# Machine-learning estimates

formula & space group & case & functional & surface energy σ [J/m2] \\
\hline
NbRu₅ & P-62m, hexagonal & (20-21) surface & ML-r²SCAN & 2.85 \\